Surrogate-model predictions

cubic LaPt$_{2}$ (110) grown on hexagonal MgTe (11$\bar{2}$0)
functional: surrogate r2SCAN+rVV10
remark: this method failed a lab check: work of separation
interface separation energy: 1.31 J m⁻²

hexagonal Ni$_{3}$N (0001) grown on orthorhombic Bi$_{2}$GeO$_{5}$ (100)
functional: surrogate r2SCAN+rVV10
remark: this method failed a lab check: work of separation
interface separation energy: 1.75 J m⁻²

orthorhombic Pt$_{2}$Ge$_{3}$ (001) grown on cubic LaMg (110)
functional: surrogate r2SCAN+rVV10
interface separation energy: 2.68 J m⁻²

TiAl(101) on NaCl(110) (rock salt structure)
functional: surrogate r2SCAN+rVV10
remark: this method failed a lab check: a work of adhesion's change between two substrates
work of interfacial separation per unit area: 0.58 J m⁻²

orthorhombic TcP$_{3}$ (100) grown on cubic Cu$_{2}$O (111)
functional: surrogate r2SCAN+rVV10
interface separation energy: 1.79 J m⁻²

Ti (0001) on a wolframite-type InTaO$_{4}$ (010) substrate
functional: surrogate r2SCAN+rVV10
remark: this method failed a lab check: a work of adhesion's change between two substrates
work of interfacial separation per unit area: 3.83 J m⁻²

rhombohedral Bi$_{4}$Se$_{3}$ (0001) grown on cubic V$_{3}$Ge (111)
functional: surrogate r2SCAN+rVV10
interface separation energy: 2.88 J m⁻²

R32 Ni3S2(10-11) on P63mc PbI2(0001)
functional: surrogate r2SCAN+rVV10
remark: this method failed a lab check: work of separation
interface separation energy: 0.38 J m⁻²